Surrogate-model predictions

ML-estimated HSE06 run on o-hafnium(IV) oxide [#29], N_i-F_O finished: complex binding energy for F_O^{+} + N_i^{3+} ⇌ (F_O-N_i)^{4+} (isolated defects minus complex) = -0.21 eV
ML-predicted HSE06 run on alpha-quartz silicon(IV) oxide, F_i-Sc_Si finished: complex binding energy for Sc_Si^{0} + F_i^{0} ⇌ (Sc_Si-F_i)^{0} (isolated defects minus complex) = 1.67 eV
ML-predicted HSE06 run on 4H-carborundum, V_Si-Ga_C finished: complex binding energy for Ga_C^{0} + V_Si^{0} ⇌ (Ga_C-V_Si)^{0} (isolated defects minus complex) = 3.53 eV
ML-predicted HSE06 run on hafnium zirconate [#7], V_Hf-Sc_Zr, ordered alloy phase finished: complex binding energy for Sc_Zr^{-} + V_Hf^{4-} ⇌ (Sc_Zr-V_Hf)^{5-} (isolated defects minus complex) = -0.49 eV
estimated HSE06 run on zinc-blende gallium monoarsenide [#216], Mo_Ga-Cu_Ga finished: complex binding energy for n-type limit, EF = Ec (isolated defects minus complex) = -0.03 eV
ML-HSE06 run on θ-aluminum(III) oxide [#12], Si_Al-P_Al finished: complex binding energy for n-type limit, EF = Ec (isolated defects minus complex) = 0.62 eV
ML-estimated HSE06 run on wurtzite GaN [P63mc], Hf on Ga's site next to O on N's site finished: complex binding energy for p-type limit, EF = Ev (isolated defects minus complex) = -0.52 eV
ML-predicted HSE06 run on 2H-aluminium nitride, Cl_i-Si_Al finished: complex binding energy for n-type limit, EF = Ec (isolated defects minus complex) = 0.87 eV
ML-estimated HSE06 run on β-Ga2O3 [C2/m], vacancy of Ga next to interstitial O finished: complex binding energy for V_Ga^{+} + O_i^{+} ⇌ (V_Ga-O_i)^{2+} (isolated defects minus complex) = 1.82 eV
ML-estimated HSE06 run on C [Fd-3m], B on C's site next to interstitial Cr finished: complex binding energy for EF = Ev + Eg/2 (isolated defects minus complex) = 1.95 eV
estimated HSE06 run on c-diindium trioxide, Sn_In-S_O finished: complex binding energy for neutral defects (isolated defects minus complex) = -0.02 eV
ML-HSE06 run on diamond cubic elemental silicon, H_i-Cl_i finished: complex binding energy for Cl_i^{+} + H_i^{-} ⇌ (Cl_i-H_i)^{0} (isolated defects minus complex) = 1.72 eV